Throughout this document, values are a machine-learned model's estimates of what the named functional would produce, not calculations or measurements. Some random noise has been added.

The value we adopt for the ML-r2SCAN interface segregation energy of one Li atom in an interstitial position located at the Ge(110)/TaGe2 (CrSi2 type) boundary (remark: an idealized interface) is -0.86 eV.
If you need the interfacial segregation energy (energy at the preferred interface site, taking the semiconductor interior as zero) for the Mo interstitial where amorphous SiO1.22N0.52 meets Si(001) (remark: an idealized interface; a learned potential made the glass), ML-r2SCAN gives about 0.1 eV.
For interstitial Au at the buried interface of VSi2-covered Ge(001) (remark: an idealized interface), the minimum segregation energy (interface minus semiconductor interior, at the most favourable site) expected from ML-r2SCAN is -3.1 eV.
The energy of segregation (dopant at the optimal interface site minus dopant in the semiconductor) obtained with ML-r2SCAN for an extra Ta atom between lattice sites located at the Si(001)/VGe2 boundary (remark: an idealized interface) is -1.8 eV.
In the case of one C atom in place of a host Si atom located at the Si(111)/La boundary (remark: an idealized interface), the bulk-to-interface transfer energy (dopant energy at the best interface site minus that in the semiconductor) from ML-r2SCAN is -0.8 eV.
ML-r2SCAN puts the interfacial segregation energy (energy at the preferred interface site, taking the semiconductor interior as zero) for the GdSi/Ge(001) heterointerface hosting a single Be atom replacing Ge (remark: an idealized interface) at about -1.4 eV.
Here the segregation energy per atom (most stable interface position minus a position inside the semiconductor) for Mg at a site normally held by Si at the interface of Pt2Ga3 on Si(111) (remark: an idealized interface) is given by ML-r2SCAN as -3.4 eV.
For reference, the ML-r2SCAN segregation energy (minimum dopant energy over interface sites minus its energy within the semiconductor) for an interstitial C atom at the Ta2AlC/Si(001) interface (remark: an idealized interface) is -2.6 eV.
In ML-r2SCAN, the interface segregation energy (referenced to the dopant inside the semiconductor, negative if the best interface site attracts it) associated with interstitial H at the plane of contact between NiAs2 (relaxed from COD 9012572) and Si(001) (remark: an idealized interface) is about -1.41 eV.
The ML-r2SCAN value of the dopant segregation energy (positive if the dopant prefers the semiconductor interior to every interface site) for substitutional Te located at the Si(110)/Sc2Pt boundary (remark: an idealized interface) is -2.4 eV.
In ML-r2SCAN, the bulk-to-interface transfer energy (dopant energy at the best interface site minus that in the semiconductor) associated with an interface between amorphous Lu0.8Ti0.2O1.6 and Si(001) containing the Ru_i defect (remark: an idealized interface; a learned potential made the glass) is 0.05 eV.
